{"compound": "bilayer Re3Se4Cl", "method": "ML-r²SCAN+rVV10", "remark": "this method failed a lab check", "work of separation [J/m²]": 0.339}
{"compound": "bilayer MnCoTe4", "method": "ML-r²SCAN+rVV10", "remark": "this method failed a lab check", "work of separation [J/m²]": 0.512}
{"compound": "bilayer LiOH", "method": "ML-r²SCAN+rVV10", "remark": "this method failed a lab check", "work of separation [J/m²]": 0.307}
{"compound": "bilayer GeO", "method": "ML-r²SCAN+rVV10", "remark": "this method failed a lab check", "work of separation [J/m²]": 0.439}
{"compound": "bilayer Ag2WS4", "method": "ML-r²SCAN+rVV10", "remark": "this method failed a lab check", "work of separation [J/m²]": 0.232}
{"compound": "bilayer TaMnTe3", "method": "ML-r²SCAN+rVV10", "remark": "this method failed a lab check", "work of separation [J/m²]": 0.327}
{"compound": "bilayer Ge2Te", "method": "ML-r²SCAN+rVV10", "remark": "this method failed a lab check", "work of separation [J/m²]": 0.342}
{"compound": "bilayer CoAsS3", "method": "ML-r²SCAN+rVV10", "remark": "this method failed a lab check", "work of separation [J/m²]": 0.347}